Predictions of a model fitted to DFT for materials that may not exist (not first-principles results):

| formula | symmetry | theory | sunlight absorbed by an opaque piece [%] |
|---|---|---|---|
| Cu₄GaAlSr | Pm | ML-r²SCAN | 33.2 |
| Pt₄Ni₃Hf₂ | C2/m | ML-r²SCAN | 41.4 |
| Sr₃LaSi₁₄Ir₄ | P3m1 | ML-r²SCAN | 49.5 |
| Pt₂PdTi | Pmmm | ML-r²SCAN | 37.6 |
| Ti2Ni3Ge6C | Pc | ML-r²SCAN | 44.3 |
| SnCuSr₂ | Amm2 | ML-r²SCAN | 52.9 |
| SrNiAgHf | R3m | ML-r²SCAN | 45.0 |
| Co2Sn3Zn2 | C2/m | ML-r²SCAN | 43.4 |
| Rh₂Ca₃Ge₇ | Cmmm | ML-r²SCAN | 37.8 |
| V₃NbZr₁₂ | I4₁/acd | ML-r²SCAN | 37.5 |
| Zn₂Sr | P6₃/mmc | ML-r²SCAN | 33.0 |
| Ac12SnSb3Rh3Se8 | I4/mmm | ML-r²SCAN+rVV10 | 65.0 |
| Ga₄Ni₅Mo | P4/mmm | ML-r²SCAN | 39.2 |
| Ga₆Sc₂Ge₃ | P6̄2m | ML-r²SCAN | 33.1 |
| GaFe₂CaP | P4/nmm | ML-r²SCAN | 46.5 |
| Ga₂InAg₄ | P1 | ML-r²SCAN | 22.3 |
| TiHf₄Si | P4/mcc | ML-r²SCAN | 42.9 |
| Pt₄Pd₂Nb | C2/m | ML-r²SCAN | 32.4 |
| Rh₆Ir₃Ni₂Co₉Sc₁₂ | I4/mmm | ML-r²SCAN | 42.6 |
| ZrNi3Zn9 | C2/m | ML-r²SCAN | 36.5 |
| CrIrSi | P-6m2 | ML-r²SCAN | 48.2 |
| Y2RuPN | P4/mmm | ML-r²SCAN | 43.8 |
| Bi₃Au₂IrFeHf₂ | Amm2 | ML-r²SCAN | 44.6 |
| CaLu₃N | R3̄c | ML-r²SCAN | 52.0 |
| MgRu | P41 | ML-r²SCAN | 40.8 |
| PdNi₃As₈ | R3̄ | ML-r²SCAN | 41.2 |
| NiCa₄Sr | Immm | ML-r²SCAN | 33.4 |
| Mg₂CuY₂ | C2/m | ML-r²SCAN | 37.0 |
| Co₁₃La₄N₄ | Cmmm | ML-r²SCAN | 45.4 |
| Sn₂ZrMg₈ | C2/m | ML-r²SCAN | 35.2 |
| Rh₄YLa₆ | P1 | ML-r²SCAN | 43.5 |
| La₆SiAs₂Se₃ | C2/m | ML-r²SCAN+rVV10 | 66.2 |